Compound & Symmetry & Case & Functional & Remark & Result \\
\hline
P63mc BeO(10-10) on P63/mmc MoSe2(0001) & - & - & ML-r²SCAN+rVV10 with HSE06 band edges & - & ΔE$_v$ (BeO relative to MoSe$_2$) -3.12 eV \\
Cs$_3$PaO$_4$ (001) surface & I4/mmm & - & ML-r²SCAN & - & specific surface energy 0.17 J m-2 \\
ScCo$_3$Bi$_2$ & C2/m & - & ML-r²SCAN & - & compression modulus 54 GPa \\
NaIn$_4$CuO$_4$(CO$_3$)$_2$ & I$\bar{4}$2m & - & ML-r²SCAN & without LO-TO splitting & highest phonon wavenumber at q = 0 (without LO–TO splitting) 1482 cm^-1 \\
InFe$_5$O$_3$N$_4$ & P6$_3$/mmc & - & ML-HSE06 & - & estimated band-gap energy 1.72 eV \\
Na$_2$Mg$_3$ZnNi$_2$O$_8$ & C2/m & - & ML-r²SCAN+U & - & formation energy from the elements -2.02 eV atom⁻¹ \\
LaBiSb & P-421m & (100) surface & ML-RPBE & - & E$_{ad}$ of S using RPBE -1.36 eV \\
a-AlTaO$_4$ gate dielectric on 1L MoSe$_2$ & - & - & ML-r²SCAN with hybrid band edges & a learned potential made the glass; this method failed a lab check & conduction-band offset ΔE$_c$ (AlTaO$_4$ relative to MoSe$_2$) 1.14 eV \\
DyInGa$_3$BiO$_9$ & P6$_3$cm & - & ML-r²SCAN+rVV10 & - & CBM effective mass 0.65 m_0 \\
amorphous 53.4Al$_2$O$_3$-16.1Ta$_2$O$_5$-30.5SiO$_2$ (mol%) & - & - & ML-r²SCAN+rVV10 & a learned potential made the glass & modulus of elasticity in tension 119 GPa \\
NaTlIn$_2$S$_4$ & C2/m & - & ML-r²SCAN+rVV10 & - & compression modulus 49.1 GPa \\
C8H12Br2O4 & P21/c & - & ML-r²SCAN & - & static relative permittivity 3.95 \\